V-Ru-Rh compound V₂RuRh (I4/mmm, tetragonal) by ML-r²SCAN -> formation enthalpy -0.3 eV/atom